Estimates for ideal, clean interfaces

crystal & functional & work of separation [J/m2] \\
\hline
ZrNi3 (10-10)/Mo2N (100) interface & ML-estimated r2SCAN+rVV10 & 3.9 \\